Estimates for ideal, clean interfaces

AuI (001) on a SrWO4 (001) substrate was studied in surrogate r²SCAN+rVV10, where its ideal work of separation equals 0.24 J m⁻².
Li (111) on an Al (110) substrate was studied in surrogate r²SCAN+rVV10, where its ideal work of separation equals 1.65 J m⁻².
Within surrogate r²SCAN+rVV10, hexagonal Co (0001) on a SrCu2O2 (100) substrate (remark: this method failed a lab check: work of separation) is found to have an ideal work of separation of 1.37 J m⁻².
BaAu2O4 (100) on a Cu3PSe4 (110) substrate was studied in surrogate r²SCAN+rVV10, where its ideal work of separation equals 1.36 J m⁻².